1. monoclinic Cs2C2O4 (P21/c): ML-r2SCAN (remark: without LO-TO splitting) highest-frequency Γ mode without LO–TO splitting 1639 1/cm
2. K4V3HgAsO12 (P-3m1): ML-B3LYP (remark: without LO-TO splitting) highest-frequency Γ mode without LO–TO splitting 1000 1/cm